Estimates, from a fitted model

For each compound: ML-estimated elastic stiffness constant C44 [GPa]; ML-estimated bulk modulus [GPa]
Sn0.8969Ge0.0997Se is 20.9, 34.4
Na2Cu2GeBr2O10 is 20.3, 39.7
HfB3 is 214, 246
H7CN3 is 4.12, 9.2
LiTlF4 is 18.5, 65
Sn3Cu is 21.3, 64
Rb3CoBr5 is 5.3, 13.7
thallium(III) bromide is 6.5, 12.7
Ni0.88Pt0.12 is 124, 198
PdBrCl is 6.1, 16.8
Mn3Sn0.7In0.3 is 52, 73
Cu3Al is 90, 131
LaTe6 is 7.8, 28.9
Ba0.75Sr0.25O [Fm-3m, cubic] is 37.3, 78
bromine monofluoride is 5.9, 9.6
NiP3Cl17 is 5.1, 10.6
LaNiCu2 is 23.9, 84
Al2TeO4 is 41.2, 72
Cs4TaN3O9 is 7.5, 22.3
fluorine [Im-3m, cubic] is 1.59, 3.93
TiV2 is 30.9, 138
boron monoxide is 15.4, 43.1
CaTeMo2ZrS8 is 20.7, 34.9
ordered K1.5Li0.5CrO4 is 13.3, 29.5
In3SiAg3S8 is 17.8, 43.1
Eu2Zr3GeC3 is 74, 113
Sm3Sc3SnB7 is 87, 122
niobium diphosphide is 126, 181
Co0.06Rh0.94 is 179, 265
MgNi [Pm-3m, cubic] is 68, 87
La7Ru6 is 16.6, 80